Values estimated by a neural network for materials that may not exist.

We ran ML-r2SCAN with HSE06 band edges on an Y vacancy defect (Vac(Y)) in Y3NbS7 (C222_1, No. 20) (in the growth that favours it most) (remark: further charges may be stable) and found that its defect formation energy at mid-gap is 1.9 eV. We ran ML-r2SCAN+rVV10 on Rb2HgV2O7 (P-1, No. 2) and found that its shear modulus is 14 GPa. When amorphous Ti89Pb11 oxide is calculated with ML-r2SCAN (remark: a learned potential made the glass), the static dielectric constant is 33. When BiOBr (001) (P4/nmm) deposited on ZnS (110) (F-43m), coincidence cell 3 is calculated with ML-r2SCAN+rVV10 with HSE06 band edges, the VBM of BiOBr relative to ZnS is -1.2 eV.